Machine-learning estimates for known or invented materials

| crystal | method | work per unit area to rigidly separate the interface [J/m^2] |
|---|---|---|
| ZrTe2/ZrNCl monolayer junction | ML-r2SCAN+rVV10 | 0.21 |
| HfSiS/HfSe2 monolayer junction | ML-r2SCAN+rVV10 | 0.27 |
| Ni (111)/SnSe monolayer junction | ML-r2SCAN+rVV10 | 1.70 |
| monolayer HfSe2 on Pt(100) | ML-r2SCAN+rVV10 | 1.46 |
| Ti2CCl2/WSSe monolayer (Se side down) junction | ML-r2SCAN+rVV10 | 0.29 |
| Rh (111)/ZrNCl monolayer junction | ML-r2SCAN+rVV10 | 0.45 |
| MoSi2 (110)/BiOCl monolayer junction | ML-r2SCAN+rVV10 | 0.50 |
| Cu3Au (111)/ZrNCl monolayer junction | ML-r2SCAN+rVV10 | 0.35 |